{"formula": "β-Al1.5Ga0.5O3/β-Al1.25In0.25Ga0.5O3 on β-Al0.75In0.5Ga0.75O3(010)", "xc": "an ML model of a dielectric-dependent hybrid with spin–orbit coupling", "remark": "this method failed a lab check", "valence band offset of β-Al1.5Ga0.5O3 with respect to β-Al1.25In0.25Ga0.5O3 [eV]": 0.02}